Estimates, from a fitted model

Columns: ML-estimated forbidden gap [electronvolts]; ML-estimated thermal conductivity [W/(m K)]; ML-estimated bulk modulus [GPa]; ML-estimated melting temperature [kelvin]; ML-estimated Debye temperature [K]
AgBi(GeS3)2, 1.71 0.70 35 964 220
SrTa2P2Se9, 1.39 0.9 30 1198 186
Ba3ZnPdSe6, 1.34 0.69 43 1298 209
Ho₁.₈Bi₀.₂Te₃, 0.71 0.9 50 1643 196
GeSRu, 1.04 12 150 1418 467
In2GePbSe6, 1.64 0.55 31 983 173
Sc₄Cu₃Sr₃O₁₂ (I4/mcm, No. 140), 2.62 3.8 150 2016 503
PrP₀.₂₅As₀.₇₅O₄, 5.38 3.3 130 1730 443
K₀.₉₉Cs₀.₀₁Br, 7.23 3.2 15 994 168
AlSrNaSe₃, 3.46 1.1 32 1221 228
HSb3GeSe6, 1.18 0.67 25 663 172
Al₀.₁₃Ga₀.₈₇As, 1.57 12 75 1407 342
Mo₀.₆W₀.₄S₂, 2.00 77 54 1545 287
Sb₀.₂Bi₀.₈SBr, 1.93 0.69 26 750 151
AgInTm3.98Ho0.02S8, 2.24 1.4 75 1655 251
NbLiSe₂O₇, 3.80 1.7 39 1001 359
Zn0.95Cd0.05AgPS4, 2.76 1.0 42 1010 268
MoCrGe₄, 0.18 4.2 150 1479 502
EuHoS₃, 1.59 1.8 78 1761 261
NiMnNd₂S₆, 0.75 1.3 71 1401 299
Cd₃As₀.₂P₁.₈ (P4₂/nmc, No. 137), 0.52 2.3 63 1097 222
Cu₀.₆₄Zn₂.₃₆InS₄, 2.20 3.2 69 1487 306
PSe₂, 2.26 2.8 16 663 157
Li₀.₇₅Ag₀.₂₅Cu₂PS₄, 2.61 1.2 70 1060 321